Estimates for ideal, clean interfaces

fcc Ag(111) covered by cubic CoSi(110)
functional: ML-r2SCAN+rVV10
interface separation energy: 2.12 J m-2

cubic Na2S(111) covered by trigonal SrMg2Bi2(0001)
functional: ML-r2SCAN+rVV10
interface separation energy: 1.04 J m-2

P6/mmm NbB2(10-11) on I-42d AgAlTe2(110)
functional: ML-r2SCAN+rVV10
remark: this method failed a lab check: work of separation
interface separation energy: 0.97 J m-2

cubic RbCaF3(100) covered by orthorhombic AuSn4(010)
functional: ML-r2SCAN+rVV10
remark: this method failed a lab check: work of separation
interface separation energy: 0.35 J m-2

cubic Li3Sb(100) covered by α-V3S(110)
functional: ML-r2SCAN+rVV10
remark: this method failed a lab check: work of separation
interface separation energy: 1.32 J m-2

orthorhombic InVO4(010) covered by rhombohedral As(0001)
functional: ML-r2SCAN+rVV10
remark: this method failed a lab check: work of separation
interface separation energy: 0.47 J m-2

rhombohedral KTbS2(10-14) covered by TaN(10-11) [P-6m2]
functional: ML-r2SCAN+rVV10
remark: this method failed a lab check: work of separation
interface separation energy: 1.98 J m-2

rhombohedral RbLaS2(10-14) covered by tetragonal CoPt(101)
functional: ML-r2SCAN+rVV10
remark: this method failed a lab check: work of separation
interface separation energy: 1.15 J m-2